{"compound": "VIr3 deposited on InGaP2(001)", "method": "ML-r2SCAN with HSE06 band edges", "remark": "this method failed a lab check", "n-type Schottky barrier [eV]": 0.8}
{"compound": "AuCu on CdZnTe2(001)", "method": "ML-r2SCAN with HSE06 band edges", "remark": "this method failed a lab check", "n-type Schottky barrier [eV]": 0.7}
{"compound": "TiGa3 deposited on BeTe(110)", "method": "ML-r2SCAN with HSE06 band edges", "remark": "this method failed a lab check", "n-type Schottky barrier [eV]": 1.7}
{"compound": "Nb3Au on O-terminated diamond(001)", "method": "ML-r2SCAN with HSE06 band edges", "remark": "this method failed a lab check", "n-type Schottky barrier [eV]": 3.2}
{"compound": "MgLa deposited on In2AsP(001)", "method": "ML-r2SCAN with HSE06 band edges", "remark": "this method failed a lab check", "n-type Schottky barrier [eV]": -0.4}
{"compound": "Ti3AlC2 deposited on 3C-SiC(001)", "method": "ML-r2SCAN with HSE06 band edges", "remark": "this method failed a lab check", "n-type Schottky barrier [eV]": 0.2}
{"compound": "Nb3Ga deposited on β-Ga2O3(-201)", "method": "ML-r2SCAN with HSE06 band edges", "remark": "this method failed a lab check", "n-type Schottky barrier [eV]": 0.0}
{"compound": "Sc deposited on AlN(10-10)", "method": "ML-r2SCAN with HSE06 band edges", "remark": "this method failed a lab check", "n-type Schottky barrier [eV]": 2.4}
{"compound": "NbH2 deposited on InP(001)", "method": "ML-r2SCAN with HSE06 band edges", "remark": "this method failed a lab check", "n-type Schottky barrier [eV]": 0.3}
{"compound": "Pb deposited on H-terminated diamond(111)", "method": "ML-r2SCAN with HSE06 band edges", "remark": "this method failed a lab check", "n-type Schottky barrier [eV]": 4.8}
{"compound": "WP2 deposited on Ge(001)", "method": "ML-r2SCAN with HSE06 band edges", "remark": "this method failed a lab check", "n-type Schottky barrier [eV]": 0.6}
{"compound": "NbRh deposited on ZnSe(110)", "method": "ML-r2SCAN with HSE06 band edges", "remark": "this method failed a lab check", "n-type Schottky barrier [eV]": 0.8}
{"compound": "ZrGa deposited on Ge(001)", "method": "ML-r2SCAN with HSE06 band edges", "remark": "this method failed a lab check", "n-type Schottky barrier [eV]": 0.5}
{"compound": "LaPb3 deposited on Si(110), with interfacial W", "method": "ML-r2SCAN with HSE06 band edges", "remark": "this method failed a lab check", "n-type Schottky barrier [eV]": 0.6}
{"compound": "TaSn2 on Si(001), with segregated As", "method": "ML-r2SCAN with HSE06 band edges", "remark": "this method failed a lab check", "n-type Schottky barrier [eV]": 0.4}
{"compound": "BeCu deposited on ZnTe(110)", "method": "ML-r2SCAN with HSE06 band edges", "remark": "this method failed a lab check", "n-type Schottky barrier [eV]": 1.0}
{"compound": "Pt deposited on AlGaN2(000-1)", "method": "ML-r2SCAN with HSE06 band edges", "remark": "this method failed a lab check", "n-type Schottky barrier [eV]": 2.1}
{"compound": "ErAs on GaN(10-10)", "method": "ML-r2SCAN with HSE06 band edges", "remark": "this method failed a lab check; 4f levels left out", "n-type Schottky barrier [eV]": 1.0}
{"compound": "HfRu on InAs(110)", "method": "ML-r2SCAN with HSE06 band edges", "remark": "this method failed a lab check", "n-type Schottky barrier [eV]": -0.5}
{"compound": "HfRu on Ge(001)", "method": "ML-r2SCAN with HSE06 band edges", "remark": "this method failed a lab check", "n-type Schottky barrier [eV]": 0.5}
{"compound": "Ni2In3 on InP(110)", "method": "ML-r2SCAN with HSE06 band edges", "remark": "this method failed a lab check", "n-type Schottky barrier [eV]": 0.4}
{"compound": "RhO2 deposited on AlGaAs2(001)", "method": "ML-r2SCAN with HSE06 band edges", "remark": "this method failed a lab check", "n-type Schottky barrier [eV]": 1.5}
{"compound": "Y2In deposited on GaAs(001)", "method": "ML-r2SCAN with HSE06 band edges", "remark": "this method failed a lab check", "n-type Schottky barrier [eV]": 0.2}
{"compound": "TaNi2 deposited on c-BN(001)", "method": "ML-r2SCAN with HSE06 band edges", "remark": "this method failed a lab check", "n-type Schottky barrier [eV]": 3.3}